Surrogate-model predictions

formula  space group  case  theory  result
theta-Al2O3  C2/m  Si on O's site next to Sr on Al's site  ML-predicted HSE06  binding energy (positive if they attract) (Si_O(-2) + Sr_Al(-1) → Si_O–Sr_Al(-3)) -0.55 eV
cubic yttrium(III) oxide  -  Co_i-O_i  surrogate HSE06  binding energy (positive if they attract) (Co_i(+1) + O_i(-2) → Co_i–O_i(-1)) 0.81 eV